Estimated by a model fitted to DFT

## InGaZnO4 [P2/m], interstitial As diffusion, ordered crystalline, charge +5
surrogate r2SCAN results
migration barrier: 1.93 eV

## InP, +1 state of Cl_P bound to a nearest-neighbour P vacancy, zinc-blende
ML-estimated r2SCAN results
migration enthalpy: 2.17 eV